# Predictions of a model fitted to DFT for possibly hypothetical materials

When Sc2Zn2In (Cmmm) is calculated with ML-DFT-HSE06, the predicted energy band gap is 0.00 eV.
We ran ML-DFT-HSE06 on K4AlTh3S8 (R-3m) and found that its predicted energy band gap is 0.00 eV.
When Na2CeGaP3 (P-3m1) is calculated with ML-DD-r²SCANH with spin-orbit coupling, the predicted energy band gap is 1.16 eV.
When CdInGaTeSe3 (P1) is calculated with ML-DFT-HSE06, the predicted energy band gap is 1.91 eV.
When Ba8Ta7O24 (P3m1) is calculated with ML-DFT-HSE06, the predicted energy band gap is 0.04 eV.
We ran ML-DFT-HSE06 on La4GaTe3 (P-62c) and found that its predicted energy band gap is 0.00 eV.
When LiAgS (Cmme) is calculated with ML-G0W0 with spin-orbit coupling, the predicted energy band gap is 2.99 eV.
We ran ML-DFT-HSE06 on Ti3BN (P21/m) and found that its predicted energy band gap is 0.00 eV.
When Ru2Ga2Ge (P-3m1) is calculated with ML-DFT-HSE06, the predicted energy band gap is 0.00 eV.
When BaWO4 (Fm-3m) is calculated with ML-DFT-HSE06, the predicted energy band gap is 6.06 eV.
When CsK2NaSn2Si2 (Pnma) is calculated with ML-DFT-HSE06, the predicted energy band gap is 1.70 eV.
When KHg2(BO3)Br2 (R32) is calculated with ML-DFT-HSE06, the predicted energy band gap is 3.45 eV.